Machine-learning estimates, not calculations

## monoclinic HfO2 [P21/c], complex of the Ag_Hf substitutional defect and substitutional Sn on the Hf site at nearest-neighbour separation
ML-predicted HSE06 results
remark: shallow levels aren't counted
ε(+1/0) above the valence band maximum: 0.47 eV